Approximate values from a learned model for real and hypothetical materials (not calculations)

[ML-r2SCAN] rubidium barium magnesium fluoride Rb3BaMg2F9 in P-3m1, trigonal: formation energy = -3.6 eV per atom
[ML-r2SCAN on a learned potential's paths] strontium zinc nitride Sr6Zn16N in Im-3m, cubic, V(Zn) migration, path: the easiest: migration barrier = 0.4 eV
[ML-r2SCAN with HSE06 band edges] CdZn4O5 in I-4m2, F on O's site, in the growth that favours it most (remark: further charges may be stable): formation energy with Fermi level in mid gap = -0.6 eV
[ML-r2SCAN] WV2SnSrO11 in Pc, monoclinic (remark: without LO-TO splitting): highest zone-center phonon = 989 cm⁻¹
[ML-r2SCAN] CaPt5 in F-43m, neutral Ca vacancy, Ca-rich: formation energy = 4.6 eV
[an ML model of the study of a defect (r2SCAN+rVV10, against HSE06's band edges, with one trapped carrier's self-interaction removed)] Si2AsPCl2 in P21, S on Cl's site (remark: further charges may be stable): defect's formation energy in mid-gap, under the growth that favours it = 1.1 eV
[ML-r2SCAN+rVV10 with HSE06 band edges] rhombohedral MoS2(0001) on cubic Rb2S(110): valence offset (film less substrate) = -0.3 eV
[ML-r2SCAN+rVV10] melt-quenched amorphous Zr14.1Si10.4Sn8.1Ca1O66.3 (remark: a learned potential made the glass): formation energy = -2.9 eV/atom